Calculated results with some random noise added

diamond cubic Si (Fd-3m, #227), S–Te defect pair (S_Si–Te_Si) by approximate HSE => (0/+) level relative to the valence band maximum 1.29 eV
monoclinic HfO2, In–N defect pair (In_Hf–N_O) by approximate HSE => E_bind (EF = Ev + Eg/2, isolated defects minus complex) -0.17 eV